Machine-learning estimates, not calculations

At the ML-estimated r²SCAN+rVV10 level, cubic Fe3O4(110) on an orthorhombic BaTiO3(010) substrate (remark: this method failed a lab check: work of separation) shows a work of separation of 2.38 J/m². At the ML-estimated r²SCAN+rVV10 level, tetragonal Ta5Si3(110) on a bcc Mo(110) substrate shows a work of separation of 5.27 J/m². At the ML-estimated r²SCAN+rVV10 level, C15 NdPt2(110) on a tetragonal AlInP2(112) [zincblende (110)] substrate (remark: this method failed a lab check: work of separation) shows a work of separation of 2.24 J/m². According to ML-estimated r²SCAN+rVV10, R-3m LaSb5O12(10-14) on Cmc21 K2Se3(100) has a work of separation of 0.91 J/m². At the ML-estimated r²SCAN+rVV10 level, cubic TiW(110) [bcc (110)] on a tetragonal Si3Ge(112) [diamond structure (110)] substrate (remark: this method failed a lab check: work of separation) shows a work of separation of 3.66 J/m². According to ML-estimated r²SCAN+rVV10, Fm-3m K2S(110) on I4/mmm Ba2ZrS4(001) has a work of separation of 0.6 J/m². At the ML-estimated r²SCAN+rVV10 level, ZrSi2-type HfGe2(010) on a cubic Nb3Ge(100) substrate shows a work of separation of 3.88 J/m². At the ML-estimated r²SCAN+rVV10 level, P-6m2 NbN(10-12) on I-42d CuGaSe2(101) (remark: this method failed a lab check: work of separation) shows a work of separation of 2.58 J/m².